* DyNa9Si4S12 in C222: ML-r2SCAN shifted to the HSE06 gap onset of direct absorption at 10 per μm 4.27 eV
* Al3AgP2Te2 in Pm: ML-r2SCAN+rVV10 cohesive energy 3.78 eV/atom